Surrogate-model predictions for known or invented materials.

Q: What does ML-r2SCAN+rVV10 give for a (021)-oriented orthorhombic U8NbMo2Tc surface (space group Pmmm)?
A: The surface formation energy is 2.66 J/m2.